{"formula": "Ga2O3", "sg": "C2/m", "case": "Ca on Ga's site", "xc": "ML-r²SCAN", "remark": "further charges may be stable", "acceptor ionization energy (0/-1) [eV]": 1.04}